Rough figures, taken from calculations and perturbed at random

| Compound | Case | Functional | +2/+1 ionization level above the VBM [eV] |
|---|---|---|---|
| polar orthorhombic HfO2 | N_O-Ta_Hf pair | approximate HSE06 | 2.01 |